Machine-learning estimates, not calculations

[surrogate HSE06] HfO2 (Pca21), C_i defect in the first coordination shell of the Fe_i defect: complex binding energy, C_i(+4) + Fe_i(+3) → C_i–Fe_i(+7) = -1.82 eV